Estimates, from a fitted model

For each compound: ML-estimated shear modulus [GPa]; ML-estimated incompressibility [GPa]; ML-estimated formation enthalpy [eV/atom]; ML-estimated maximum zone-centre phonon frequency [wavenumbers]
Sn2Ti intermetallic (P6222, hexagonal): 57 93 -0.34 234
Al0.995Ca0.005HO2: 130 153 -2.60 1968
Sn2BS: 29.1 60 -0.26 661
HfPSe (Immm): 65 108 -1.26 358
Mg2Si0.1225Ge0.3675Sn0.5P0.01: 38.8 48.3 -0.30 270
Ta0.33Mn0.0176Fe0.2024Al0.45 intermetallic: 103 187 -0.36 467
Ba0.03K0.97 intermetallic: 1.01 3.38 -0.02 135
Ni6In5 intermetallic: 53 122 -0.23 256
GeMo2: 104 236 -0.16 325
Mg1.6Mn0.4Si0.79Sn0.2Sb0.01 (Fm-3m, cubic): 44.8 66 -0.21 353
PTaO4: 52 78 -2.78 1154
Rb3HS2: 7.3 16.0 -1.09 1461
beryllium arsenide: 55 83 -0.28 602
TaTiV: 40.0 142 -0.03 293
Cr3IrC2 (chromium iridium carbide): 145 276 -0.17 626
Zr2FePdSb2 (zirconium iron palladium antimonide): 68 125 -0.79 245
LiY0.9Gd0.1F4 (lithium yttrium gadolinium fluoride): 34.3 81 -4.08 477
Eu2CdSb2 (europium cadmium antimonide): 24.5 41.1 -0.97 159
ZnBi2 intermetallic: 15.3 40.6 -0.02 146
Hf1.04Mn1.007Ba0.053P0.9 (hafnium manganese barium phosphide): 95 148 -0.94 399
Ga(ScB)2: 98 129 -0.82 668
VGaAs2Rh2: 57 143 -0.53 301
FeZn2Zr6: 42.1 102 -0.24 225
Al2Nb5O16Rb: 57 108 -2.94 990